Surrogate-model predictions

Within ML-estimated r2SCAN+rVV10, bcc Li(100) deposited on rhombohedral RbLaO₂(101̄4) (remark: this method failed a lab check: work of separation) is found to have a work of separation of 0.51 J/m^2.